1. ordered SrNpNiTe1.5Se5.5Os2 in #26: ML-HSE estimated bandgap 0.77 eV
2. Cd3Sc4O9 in R-3: ML-G0W0 with spin-orbit coupling estimated bandgap 4.60 eV
3. LaHBrCl in #186: ML-HSE estimated bandgap 5.29 eV
4. GeNCl in #129: ML-DD-r2SCANH with spin-orbit coupling estimated bandgap 4.71 eV
5. C14H8N4S2 in #14: ML-HSE estimated bandgap 3.03 eV
6. SnOF2 in #108: ML-HSE estimated bandgap 3.83 eV
7. Li2Ca3PuO6 in F222: ML-HSE estimated bandgap 3.33 eV
8. NbCoAs in #62: ML-HSE estimated bandgap 0.00 eV